Compound, Symmetry, Case, Theory, Result
BaYAgSe3, "Cmcm, orthorhombic", for T = 300 K, ML-r²SCAN+rVV10, median vg of heat-carrying phonons 1.80 km s⁻¹
ScTi4InSi2N10, C2, -, ML-r²SCAN shifted to the HSE06 gap, direct absorption onset at α = 1 μm⁻¹ 2.41 eV
NbGa3Ni2Sn2Rh5, "P3m1, trigonal", -, ML-DFT (r2SCAN), width of the photon-energy range with hyperbolic dispersion 0.000 eV
Pt4AgAu4, I4/mmm, -, ML-DFT (r2SCAN), reflectance (λ = 550 nm) 62.0 %
LiGdSiO4, Pnma, -, ML-DFT (r2SCAN), mean phonon frequency 412 cm^-1
Hf2MgMn3VAg, Pmmm, -, ML-DFT (r2SCAN), E_coh 4.01 eV atom⁻¹
Sr4Be2GeSi3O14, "Cm, monoclinic", -, ML-DFT (r2SCAN), phonon free energy Fph(600 K) -19 meV/atom
Ra4Mn2Cu2O9, "Pc, monoclinic", -, ML-DFT (r2SCAN), saturation magnetization 0.004 T